NaTaO3/KTaO3 on Ba0.5Sr0.5TiO3(001) / an ML model of a dielectric-dependent hybrid + spin-orbit coupling (remark: this method failed a lab check) / VBO (NaTaO3 relative to KTaO3) -0.02 eV
KTaO3/K0.5Na0.5TaO3 heterojunction on SrTiO3(001) / an ML model of a dielectric-dependent hybrid + spin-orbit coupling (remark: this method failed a lab check) / VBO (KTaO3 relative to K0.5Na0.5TaO3) -0.02 eV
β-Al1.5In0.25Ga0.25O3/β-ScIn0.25Ga0.75O3 on β-Al0.5Ga1.5O3(−201) / an ML model of a dielectric-dependent hybrid + spin-orbit coupling (remark: this method failed a lab check) / VBO (β-Al1.5In0.25Ga0.25O3 relative to β-ScIn0.25Ga0.75O3) -0.29 eV
BiAl0.5Sc0.5O3/LaAl0.75Y0.25O3 on LaAlO3(001) / an ML model of a dielectric-dependent hybrid + spin-orbit coupling (remark: this method failed a lab check) / VBO (BiAl0.5Sc0.5O3 relative to LaAl0.75Y0.25O3) 1.02 eV
β-Al0.5In0.25Ga1.25O3/β-Al0.5Ga1.5O3 heterojunction on β-Al0.25Ga1.75O3(001) / an ML model of a dielectric-dependent hybrid + spin-orbit coupling (remark: this method failed a lab check) / VBO (β-Al0.5In0.25Ga1.25O3 relative to β-Al0.5Ga1.5O3) 0.05 eV
β-AlIn0.25Ga0.75O3/β-Al0.5In0.5GaO3 heterojunction on β-Al1.25Ga0.75O3(001) / an ML model of a dielectric-dependent hybrid + spin-orbit coupling (remark: this method failed a lab check) / VBO (β-AlIn0.25Ga0.75O3 relative to β-Al0.5In0.5GaO3) -0.41 eV
SrHfO3/Ba0.5Ca0.5ZrO3 on KTaO3(001) / an ML model of a dielectric-dependent hybrid + spin-orbit coupling (remark: this method failed a lab check) / VBO (SrHfO3 relative to Ba0.5Ca0.5ZrO3) -0.02 eV
Sr0.5Pb0.5Zr0.25Sn0.75O3/CaZrO3 heterojunction on LaScO3(001) / an ML model of a dielectric-dependent hybrid + spin-orbit coupling (remark: this method failed a lab check) / VBO (Sr0.5Pb0.5Zr0.25Sn0.75O3 relative to CaZrO3) 0.95 eV
LaAl0.75Sc0.25O3/PbZrO3 heterojunction on Y0.5Bi0.5Ga0.75Lu0.25O3(001) / an ML model of a dielectric-dependent hybrid + spin-orbit coupling (remark: this method failed a lab check) / VBO (LaAl0.75Sc0.25O3 relative to PbZrO3) -0.90 eV
K0.5Ag0.5TaO3/Ba0.5Sr0.5Hf0.75Ti0.25O3 heterojunction on Ba0.5Pb0.5HfO3(001) / an ML model of a dielectric-dependent hybrid + spin-orbit coupling (remark: this method failed a lab check) / VBO (K0.5Ag0.5TaO3 relative to Ba0.5Sr0.5Hf0.75Ti0.25O3) 0.41 eV
CaSnO3/NaTa0.5Sb0.5O3 heterojunction on PbTiO3(001) / an ML model of a dielectric-dependent hybrid + spin-orbit coupling (remark: this method failed a lab check) / VBO (CaSnO3 relative to NaTa0.5Sb0.5O3) -0.14 eV
KNb0.5Sb0.5O3/SrTiO3 heterojunction on KTaO3(001) / an ML model of a dielectric-dependent hybrid + spin-orbit coupling (remark: this method failed a lab check) / VBO (KNb0.5Sb0.5O3 relative to SrTiO3) -0.64 eV
PbSnO3/LaInO3 on Sr0.5Pb0.5SnO3(001) / an ML model of a dielectric-dependent hybrid + spin-orbit coupling (remark: this method failed a lab check) / VBO (PbSnO3 relative to LaInO3) 0.43 eV
β-Al1.25Ga0.75O3/β-Ga2O3 on β-Ga2O3(001) / an ML model of a dielectric-dependent hybrid + spin-orbit coupling (remark: this method failed a lab check) / VBO (β-Al1.25Ga0.75O3 relative to β-Ga2O3) -0.18 eV
β-Al0.75In0.5Ga0.75O3/β-Al0.75Ga1.25O3 heterojunction on β-Al0.5Ga1.5O3(010) / an ML model of a dielectric-dependent hybrid + spin-orbit coupling (remark: this method failed a lab check) / VBO (β-Al0.75In0.5Ga0.75O3 relative to β-Al0.75Ga1.25O3) 0.07 eV
LaScO3/LaGa0.75Sc0.25O3 heterojunction on SrTiO3(001) / an ML model of a dielectric-dependent hybrid + spin-orbit coupling (remark: this method failed a lab check) / VBO (LaScO3 relative to LaGa0.75Sc0.25O3) 0.12 eV
LaGaO3/LaInO3 heterojunction on PbSnO3(001) / an ML model of a dielectric-dependent hybrid + spin-orbit coupling (remark: this method failed a lab check) / VBO (LaGaO3 relative to LaInO3) -0.12 eV
La0.5Bi0.5InO3/CaHfO3 heterojunction on PbSn0.75Ti0.25O3(001) / an ML model of a dielectric-dependent hybrid + spin-orbit coupling (remark: this method failed a lab check) / VBO (La0.5Bi0.5InO3 relative to CaHfO3) 1.02 eV
Ba0.5Sr0.5Zr0.25Ge0.75O3/Sr0.5Pb0.5HfO3 heterojunction on LaScO3(001) / an ML model of a dielectric-dependent hybrid + spin-orbit coupling (remark: this method failed a lab check) / VBO (Ba0.5Sr0.5Zr0.25Ge0.75O3 relative to Sr0.5Pb0.5HfO3) -0.81 eV
PbTiO3/KTa0.5Nb0.5O3 heterojunction on KNbO3(001) / an ML model of a dielectric-dependent hybrid + spin-orbit coupling (remark: this method failed a lab check) / VBO (PbTiO3 relative to KTa0.5Nb0.5O3) 1.08 eV
Y0.5Bi0.5ScO3/PbTi0.25Ge0.75O3 heterojunction on KTa0.25Sb0.75O3(001) / an ML model of a dielectric-dependent hybrid + spin-orbit coupling (remark: this method failed a lab check) / VBO (Y0.5Bi0.5ScO3 relative to PbTi0.25Ge0.75O3) 0.07 eV
NaSbO3/CaSnO3 heterojunction on NaNbO3(001) / an ML model of a dielectric-dependent hybrid + spin-orbit coupling (remark: this method failed a lab check) / VBO (NaSbO3 relative to CaSnO3) -0.16 eV
SrTiO3/La0.5Bi0.5InO3 heterojunction on LaAl0.75Ga0.25O3(001) / an ML model of a dielectric-dependent hybrid + spin-orbit coupling (remark: this method failed a lab check) / VBO (SrTiO3 relative to La0.5Bi0.5InO3) -0.73 eV
K0.5Ag0.5SbO3/Sr0.5Pb0.5HfO3 on NdGaO3(001) / an ML model of a dielectric-dependent hybrid + spin-orbit coupling (remark: this method failed a lab check) / VBO (K0.5Ag0.5SbO3 relative to Sr0.5Pb0.5HfO3) -0.57 eV